# Properties predicted by machine learning for real and hypothetical materials (not simulated directly)

Fe(110) on top of Al-terminated V₂AlC(0001) | ML-r²SCAN+rVV10 (remark: this method failed a lab check) | interface separation energy: 4.1 J/m2
HfSi on GaP(110) | ML-DFT-r2SCAN | interfacial energy: 0.7 J/m2
Sr₈InAu₇N₈ (space group P2₁/c, No. 14) | ML-DFT-r2SCAN | formation energy per atom: -0.7 eV per atom
C₂H₃AuN₃O₄Re (space group P1̄, No. 2) | ML-r²SCAN+rVV10 | estimated E_gap: 2.8 eV
CaMnGa₂Te₃Se₃ (space group P2₁2₁2₁, No. 19) | ML-DFT-r2SCAN (remark: without LO-TO splitting) | highest phonon wavenumber at q = 0 (without LO–TO splitting): 263 1/cm
Ge₂BrF₃ (space group P2₁2₁2₁, No. 19) | ML-DFT-r2SCAN | orientation-averaged linear expansion coefficient α(300 K): 31 ppm/°C
Cs₄Zn₂I₇Cl (space group P3̄1m, No. 162) | ML-r²SCAN+rVV10 | formation energy per atom: -1.4 eV per atom
MgF2 (space group Pbcn), Se on F's site | ML-r²SCAN with HSE06 band edges (remark: further charges may be stable) | charge-state transition level (+/0) referenced to the VBM: 3.8 eV